Machine-learning estimates, not calculations

A nearest-neighbor pair of a fluorine atom at an interstitial site and a Ti_Ga substitution in wurtzite GaN was studied in estimated HSE06, where its binding energy for E_F pinned at mid-gap equals 0.97 eV.

The Ga_N-V_N pair in charge state -1 in AlN (wurtzite) was studied in ML-HSE06, where its migration barrier equals 4.78 eV.

Within ML-predicted HSE06, a complex of Se on the S site and interstitial Na in 2H-MoS2 (space group P63/mmc) is found to have a binding energy, neutral complex from neutral partners of -0.06 eV.

Vacancy-assisted S on C sites (with V_C) in charge state -1 in SiC (space group P63mc) (4H) was studied in ML-estimated HSE06, where its migration barrier equals 3.75 eV.

The Ge_Si-Te_N complex in β-Si3N4 was studied in estimated HSE06 (remark: shallow levels aren't counted), where its energy of the -2/-3 transition above the valence band top equals 5.64 eV.

Within ML-predicted r2SCAN, C in interstitial configuration in the +4 charge state in garnet Y3Al5O12 is found to have a diffusion barrier of 1.56 eV.

Within estimated r2SCAN, As_O–V_O pair, q = +1 in ZrO2 (space group P21/c) (monoclinic) is found to have a migration enthalpy of 2.61 eV.

The Ta_Hf substitutional defect directly beside a single W atom replacing Hf in monoclinic HfO2 was studied in surrogate HSE06 (remark: shallow levels aren't counted), where its +2/+1 transition level relative to the CBM (downward) equals 2.41 eV.